## Al8GeMn12Th(110) (space group P-43m, cubic)
ML-DFT-r2SCAN results
E_vac − EF: 4.11 eV

## AuIr2Ti3(001) (space group P4/mmm, tetragonal)
ML-DFT-r2SCAN results
E_vac − EF: 4.44 eV

## Ni6WZn(113) (space group P4/mmm, tetragonal)
ML-DFT-r2SCAN results
E_vac − EF: 4.91 eV

## Zr6SnSb (space group Pm-3), (111) surface
ML-DFT-r2SCAN results
E_vac − EF: 3.50 eV

## AlNbZr(001) (space group I4/mmm, tetragonal)
ML-DFT-r2SCAN results
E_vac − EF: 3.42 eV

## OTa2Y4(010) (space group P2_1/m, monoclinic)
ML-DFT-PBEsol results
E_vac − EF: 3.04 eV

## CrCu2N2(210) (space group C2, monoclinic)
ML-DFT-r2SCAN results
E_vac − EF: 4.85 eV

## K2LiMnP2(110) (space group Ibam, orthorhombic)
ML-DFT-r2SCAN results
E_vac − EF: 1.92 eV

## NS3Te4Y8(0001) (space group R-3m, rhombohedral)
ML-DFT-PBEsol results
E_vac − EF: 4.34 eV

## Bi4Pd3Rh2(103) (space group I4/mmm, tetragonal)
ML-r2SCAN+rVV10 results
E_vac − EF: 4.26 eV

## Ba4Ag2IrRh (space group R3m), (01-12) surface
ML-r2SCAN+rVV10 results
E_vac − EF: 2.32 eV

## ordered Hf0.25Zr0.75(10-12) (space group P-6m2, hexagonal)
ML-DFT-r2SCAN results
E_vac − EF: 3.42 eV